Surrogate-model predictions

estimated HSE predicts that Br on O's site next to interstitial vanadium (V, which isn't a vacancy) in monoclinic HfO2 [P21/c] (remark: shallow levels aren't counted) has a trap level E$_{t}$ − E$_{v}$ (+4/+3) of 2.3 eV.

surrogate HSE06 predicts that a nearest-neighbor pair of zinc substituting for carbon and substitutional gold on the carbon sublattice in 4H-SiC (remark: shallow levels aren't counted) has a transition level for -1/-2 relative to the VBM of 1.96 eV.